ML estimates for real and hypothetical materials

Task: estimate the ML-r2SCAN+rVV10 result for amorphous In40Zn40Sn20 oxide (remark: a learned potential made the glass).
Answer: mean bond distance 2.08 Å

Task: estimate the ML-r2SCAN+rVV10 result for non-crystalline Sn0.12Si0.34Te0.54 (remark: a learned potential made the glass).
Answer: mean bond distance 2.61 Å

Task: estimate the ML-DFT (r2SCAN) result for a-Co0.75Y0.09Zr0.08Fe0.08 (remark: a learned potential made the glass).
Answer: mean bond distance 2.67 Å

Task: estimate the ML-r2SCAN+rVV10 result for non-crystalline Ta0.4Al0.32Zr0.18Si0.1O2.04 (remark: a learned potential made the glass).
Answer: mean bond distance 1.93 Å

Q: What does ML-r2SCAN+rVV10 give for non-crystalline Ge0.56Si0.44 (remark: a learned potential made the glass)?
A: The mean bond distance is 2.49 Å.

Q: What does ML-r2SCAN+rVV10 give for non-crystalline Ge0.48Ba0.32La0.2O1.58 (remark: a learned potential made the glass)?
A: The mean bond distance is 2.37 Å.

Task: estimate the ML-r2SCAN+rVV10 result for non-crystalline Si–N (64 at.% Si and 36 at.% N, 2.971 g/cc) (remark: a learned potential made the glass).
Answer: mean bond distance 1.98 Å

Task: estimate the ML-r2SCAN+rVV10 result for non-crystalline Si-H-C (41 at.% H and 11 at.% C, balance Si, 2.215 g/cc) (remark: a learned potential made the glass).
Answer: mean bond distance 2.21 Å

Q: What does ML-r2SCAN+rVV10 give for non-crystalline Sr0.5Ti0.5O1.5 (remark: a learned potential made the glass)?
A: The mean bond distance is 2.31 Å.

Q: What does ML-r2SCAN+rVV10 give for amorphous Si67Mg33 oxynitride with 26% N (remark: a learned potential made the glass)?
A: The mean bond distance is 1.81 Å.

Task: estimate the ML-DFT (r2SCAN) result for amorphous Ir34Ni49Hf17 (remark: a learned potential made the glass).
Answer: mean bond distance 2.66 Å

Task: estimate the ML-DFT (r2SCAN) result for amorphous Ni83Ta17 (remark: a learned potential made the glass).
Answer: mean bond distance 2.54 Å

Q: What does ML-r2SCAN+rVV10 give for non-crystalline Y0.2As0.36Te0.34Se0.1 (remark: a learned potential made the glass)?
A: The mean bond distance is 2.66 Å.

Task: estimate the ML-r2SCAN+rVV10 result for non-crystalline Ge0.12Te0.79S0.09 (remark: a learned potential made the glass).
Answer: mean bond distance 2.70 Å

Task: estimate the ML-r2SCAN+rVV10 result for amorphous Ti75Ge17Ni8 oxide (remark: a learned potential made the glass).
Answer: mean bond distance 1.92 Å

Task: estimate the ML-DFT (r2SCAN) result for a-Mo0.61B0.39 (remark: a learned potential made the glass).
Answer: mean bond distance 2.58 Å

Task: estimate the ML-r2SCAN+rVV10 result for non-crystalline Bi0.45Si0.09As0.46 (remark: a learned potential made the glass).
Answer: mean bond distance 2.69 Å

Q: What does ML-r2SCAN+rVV10 give for amorphous Ti71B19La10 oxide (remark: a learned potential made the glass)?
A: The mean bond distance is 1.97 Å.

Task: estimate the ML-DFT (r2SCAN) result for non-crystalline Mo0.38Ta0.02B0.6 (remark: a learned potential made the glass).
Answer: mean bond distance 2.39 Å

Task: estimate the ML-r2SCAN+rVV10 result for amorphous Ge19Te26Si23Se32 (remark: a learned potential made the glass).
Answer: mean bond distance 2.47 Å

Task: estimate the ML-r2SCAN+rVV10 result for non-crystalline Si–N (64 at.% Si and 36 at.% N, 2.476 g/cc) (remark: a learned potential made the glass).
Answer: mean bond distance 2.01 Å

Task: estimate the ML-r2SCAN+rVV10 result for amorphous Ta65Al35 oxynitride with 27% N (remark: a learned potential made the glass).
Answer: mean bond distance 1.95 Å

Q: What does ML-r2SCAN+rVV10 give for non-crystalline La0.69Mg0.19Hf0.12O1.465 (remark: a learned potential made the glass)?
A: The mean bond distance is 2.36 Å.

Task: estimate the ML-r2SCAN+rVV10 result for non-crystalline Hf0.65Zr0.24Si0.11O2 (remark: a learned potential made the glass).
Answer: mean bond distance 2.08 Å

Task: estimate the ML-r2SCAN+rVV10 result for non-crystalline Hf0.49La0.4Zr0.11O1.8 (remark: a learned potential made the glass).
Answer: mean bond distance 2.27 Å

Task: estimate the ML-DFT (r2SCAN) result for a-Ni0.52W0.42Zr0.06 (remark: a learned potential made the glass).
Answer: mean bond distance 2.68 Å

Task: estimate the ML-r2SCAN+rVV10 result for non-crystalline Ge0.08Si0.23Se0.27S0.42 (remark: a learned potential made the glass).
Answer: mean bond distance 2.22 Å

Task: estimate the ML-DFT (r2SCAN) result for a-Nb0.76Ti0.09Si0.05B0.1 (remark: a learned potential made the glass).
Answer: mean bond distance 2.92 Å

Task: estimate the ML-DFT (r2SCAN) result for a-Cu0.39Ni0.34B0.27 (remark: a learned potential made the glass).
Answer: mean bond distance 2.38 Å

Task: estimate the ML-r2SCAN+rVV10 result for non-crystalline Ti0.73Zr0.22Ge0.05O2 (remark: a learned potential made the glass).
Answer: mean bond distance 1.99 Å

Task: estimate the ML-r2SCAN+rVV10 result for non-crystalline Si0.5K0.22Ti0.23Nb0.05O1.695 (remark: a learned potential made the glass).
Answer: mean bond distance 2.11 Å

Task: estimate the ML-r2SCAN+rVV10 result for amorphous Li48Al22Si17Hf13 oxide (remark: a learned potential made the glass).
Answer: mean bond distance 1.91 Å